Learned estimates of DFT results for real and hypothetical materials (not simulated directly):

[ML-r²SCAN+rVV10] Bi(0001) on ZnAl2O4(001) (spinel structure) (remark: this method failed a lab check): work of separation = 0.36 J/m²
[ML-HSE06] CaNb2O6 (P-31m), (10-11) facet, from the bulk band edges: ionization energy = 8.57 eV